ML estimates (not first-principles results):

[ML-HSE06] CdGeO3 in R-3, No. 148, neutral O vacancy, oxygen-rich environment: energy of formation = 4.22 eV
[ML-r2SCAN] RbLaO2 in R-3c, No. 167 (remark: without LO-TO splitting): highest phonon wavenumber at q = 0 (without LO–TO splitting) = 428 cm⁻¹
[ML-r2SCAN+rVV10] As3GeS6 in P21/m, No. 11, (10-2)-oriented surface: surface energy γ = 0.20 J m⁻²
[ML-r2SCAN] non-crystalline SiYON (24.3 at.% Si, 11.4 at.% Y, 61 at.% O and 3.2 at.% N) (remark: a learned potential made the glass): energy of formation (E_form) = -3.08 eV atom⁻¹
[ML-r2SCAN and r2SCAN+rVV10] In2TeSe in R3m, No. 160: ε(0) = 10.6
[ML-r2SCAN+U] Mg3Cr3O8 in R-3m: modulus of rigidity = 77 GPa
[ML-r2SCAN+rVV10 with HSE06 band edges] GeTe (11-20) (R3m) covered by SrTl (110) (Pm-3m) (remark: this method failed a lab check): electron barrier height = 0.45 eV
[ML-r2SCAN+rVV10] KNbTe4 in P4/nbm: effective mass of holes = 0.85 m₀